Output of a DFT surrogate for known or invented materials.

Zn3Ag3BTeO8 in I-4 | ML-r2SCAN meta-GGA | vibrational contribution to the free energy at 298 K 21 meV/atom